Rough figures, taken from calculations and perturbed at random.

For the lowest energy found relative to the nearest pair (charge 0, 4.55 Å apart) of N on O's site next to Sn on In's site in bixbyite In2O3 (Ia-3), approximate r2SCAN meta-GGA yields about 0.13 eV.
As for a vacancy of O next to a vacancy of O in HfZrO4 (Pc, an ordered alloy), the transition level above valence band (-2/-4) with approximate HSE06 hybrid DFT comes out at about 5.3 eV.
The approximate r2SCAN with hybrid band edges prediction for the hole barrier of amorphous Mg0.8Ti0.2O1.03N0.11 on InP (remark: a learned potential made the glass; this method failed its lab check) is about 1.83 eV.
The approximate r2SCAN meta-GGA data give the migration barrier (in all three dimensions) for Sn migration by the vacancy mechanism in Sc2O3 (Ia-3, bixbyite, on Sc's site, paired with a vacancy of Sc, charge -2) as about 2.58 eV.
Note on Ca on Al's site next to Si on Al's site in alpha-Al2O3 (R-3c): binding energy (positive if they attract) (between neutral defects) with approximate HSE06 hybrid DFT is 6.98 eV.
What does approximate HSE06 hybrid DFT give for the metastable transition level above valence band (+4/+3) of Al on Ga's site next to C on O's site in β-Ga2O3 (C2/m) (remark: Al_Ga–C_O(+4) has rearranged away from the named sites)? about 1.8 eV.
Within approximate HSE06 hybrid DFT, the metastable transition level below conduction band (+2/+1) for an In_Zn-v_Se pair in zinc-blende ZnSe comes to about 2.23 eV.
